# Machine-learning estimates for possibly hypothetical materials

- R-3m Bi(01-12) on Pna21 CdP2(100): ML-r2SCAN+rVV10 (remark: this method failed a lab check) work of separation 0.52 J/m²
- D03 Fe₃Si (111)/cubic CsHgF₃ (100) stack: ML-r2SCAN+rVV10 (remark: this method failed a lab check) work of separation 3.24 J/m²
- cubic LaCd (111)/orthorhombic CaZrO₃ (001) stack: ML-r2SCAN+rVV10 (remark: this method failed a lab check) work of separation 1.46 J/m²
- TiO₂ (101) [I4₁/amd]/hexagonal MoSe₂ (0001) stack: ML-r2SCAN+rVV10 (remark: this method failed a lab check) work of separation 0.31 J/m²
- trigonal Er₂O₂Se (011̄1)/monoclinic Ga₂Se₃ (010) stack: ML-r2SCAN+rVV10 (remark: this method failed a lab check) work of separation 0.64 J/m²
- R-3m LiPb(10-11) on R-3m B6P(10-11): ML-r2SCAN+rVV10 (remark: this method failed a lab check) work of separation 2.08 J/m²
- tetragonal Zr₂Ni (211)/hexagonal CuS (0001) stack: ML-r2SCAN+rVV10 (remark: this method failed a lab check) work of separation 4.28 J/m²
- orthorhombic Sc₂S₃ (001)/cubic La₂Hf₂O₇ (110) stack: ML-r2SCAN+rVV10 (remark: this method failed a lab check) work of separation 0.95 J/m²
- tetragonal TiAl (110)/hexagonal Hf₅Ge₃ (101̄0) stack: ML-r2SCAN+rVV10 (remark: this method failed a lab check) work of separation 3.45 J/m²
- orthorhombic FeAl₃Si₂ (001)/hexagonal MoTe₂ (0001) stack: ML-r2SCAN+rVV10 (remark: this method failed a lab check) work of separation 0.72 J/m²
- Pnma PdGe(011) on Cmcm TlI(010): ML-r2SCAN+rVV10 (remark: this method failed a lab check) work of separation 0.52 J/m²
- anosovite-type Ta₃N₅ (001)/tetragonal Pt₂Si (112) stack: ML-r2SCAN+rVV10 (remark: this method failed a lab check) work of separation 1.77 J/m²
- orthorhombic TiGe₂ (010)/tetragonal CuGaSe₂ (110) stack: ML-r2SCAN+rVV10 (remark: this method failed a lab check) work of separation 1.08 J/m²
- tetragonal BaHfN₂ (001)/cubic BaS (100) stack: ML-r2SCAN+rVV10 (remark: this method failed a lab check) work of separation 0.55 J/m²
- half-Heusler NbFeSb (110)/trigonal SnO₂ (101̄0) stack: ML-r2SCAN+rVV10 (remark: this method failed a lab check) work of separation 2.85 J/m²
- hexagonal BaAg₅ (112̄1)/cubic HfO₂ (110) stack: ML-r2SCAN+rVV10 (remark: this method failed a lab check) work of separation 1.14 J/m²
- cubic LiCl (100)/C49 ZrSi₂ (010) stack, coincidence cell 2: ML-r2SCAN+rVV10 (remark: this method failed a lab check) work of separation 0.84 J/m²
- cubic PbSe (100)/H-phase Ti₂AlN (0001) stack: ML-r2SCAN+rVV10 (remark: this method failed a lab check) work of separation 3.06 J/m²
- Pnnm PtO2(100) on Im-3m Mo(110): ML-r2SCAN+rVV10 (remark: this method failed a lab check) work of separation 5.12 J/m²
- cubic PbTiO₃ (100)/rhombohedral Bi₂Te₃ (0001) stack: ML-r2SCAN+rVV10 (remark: this method failed a lab check) work of separation 0.40 J/m²
- cubic Fe (111)/hexagonal Pt₂Ge (101̄0) stack: ML-r2SCAN+rVV10 (remark: this method failed a lab check) work of separation 4.13 J/m²
- tetragonal Dy₂O₂Te (102)/face-centered cubic Rh (110) stack: ML-r2SCAN+rVV10 (remark: this method failed a lab check) work of separation 2.11 J/m²
- I4/mmm Pt2Si(100) on I41/amd YSi2(001): ML-r2SCAN+rVV10 (remark: this method failed a lab check) work of separation 2.96 J/m²
- bixbyite Lu₂O₃ (100)/tetragonal ZnSiAs₂ (100) stack: ML-r2SCAN+rVV10 (remark: this method failed a lab check) work of separation 1.45 J/m²